Values estimated by a neural network for materials that may not exist (not simulated directly).

When non-crystalline Si0.08Sb0.18Te0.41Se0.33 is calculated with ML-r²SCAN+rVV10 (remark: a learned potential made the glass), the formation energy E_f is -0.09 eV atom⁻¹.

We ran ML-r²SCAN+rVV10 on amorphous Zn55Ta29Ge16 oxide (remark: a learned potential made the glass) and found that its formation energy E_f is -2.19 eV atom⁻¹.